Ca2Y3TiGe4Pt3 [Pnma]; ML-DFT-r2SCAN; plasma energy ħω_p: 1.91 eV
cubic CoRhAuSn [F-43m, cubic]; ML-DFT-r2SCAN; plasma energy ħω_p: 4.46 eV
orthorhombic LiUTiS4 [Imma, orthorhombic]; ML-DFT-r2SCAN; plasma energy ħω_p: 0.83 eV
Cu6AlSi2 [Immm]; ML-DFT-r2SCAN; plasma energy ħω_p: 5.68 eV
Pd3Zn2Al [P-3m1]; ML-DFT-r2SCAN; plasma energy ħω_p: 7.59 eV
trigonal InGaAs [P3m1, trigonal]; ML-r2SCAN+rVV10; plasma energy ħω_p: 5.59 eV
orthorhombic Ge2S [Cmcm, orthorhombic]; ML-DFT-r2SCAN; plasma energy ħω_p: 1.11 eV
HgGe2Bi2 [R3m]; ML-r2SCAN+rVV10; plasma energy ħω_p: 2.60 eV